Surrogate-model predictions

TaRu(101) [P4/mmm] on an YIr2(111) [Fd-3m] substrate was studied in estimated r2SCAN+rVV10, where its work of separation equals 4.27 J/m².
TaNi3(010) [Pmmn] on a lanthanum phosphide (100) [Fm-3m] substrate was studied in estimated r2SCAN+rVV10 (remark: this method failed a lab check: work of separation), where its work of separation equals 3.4 J/m².
Within estimated r2SCAN+rVV10, Y3Ge4(001) [Cmcm] on a tantalum nitride (11-20) [P-6m2] substrate is found to have a work of separation of 2.83 J/m².
TiIr3(110) [Pm-3m] on a bismuth oxyselenide (101) [I4/mmm] substrate was studied in estimated r2SCAN+rVV10 (remark: this method failed a lab check: work of separation), where its work of separation equals 2.44 J/m².
Within estimated r2SCAN+rVV10, Pm-3m VRh3(100) on P4/nmm InBi(001) is found to have a work of separation of 2.74 J/m².
triiron aluminide (111) [Fm-3m] on a Nb3Se4(10-10) [P6_3/m] substrate was studied in estimated r2SCAN+rVV10, where its work of separation equals 2.16 J/m².
Within estimated r2SCAN+rVV10, palladium diantimonide (111) [Pa-3] on a LiPd(0001) [P-6m2] substrate is found to have a work of separation of 2.05 J/m².
tantalum disulfide (0001) [P6_3/mmc] on a lanthanum tristannide (111) [Pm-3m] substrate was studied in estimated r2SCAN+rVV10, where its work of separation equals 1.29 J/m².
Pnnm Zr2Se(110) on Fm-3m La(111) was studied in estimated r2SCAN+rVV10, where its work of separation equals 2.19 J/m².
dimolybdenum nitride (100) [I4_1/amd] on an YPd3(100) [Pm-3m] substrate was studied in estimated r2SCAN+rVV10, where its work of separation equals 3.82 J/m².
Within estimated r2SCAN+rVV10, Fm-3m RbI(110) on C2/m BaBiO3(111) is found to have a work of separation of 0.32 J/m².
ruthenium aluminide (100) [Pm-3m] on a magnesium indium sulfide (100) [Fd-3m] substrate was studied in estimated r2SCAN+rVV10 (remark: this method failed a lab check: work of separation), where its work of separation equals 2.93 J/m².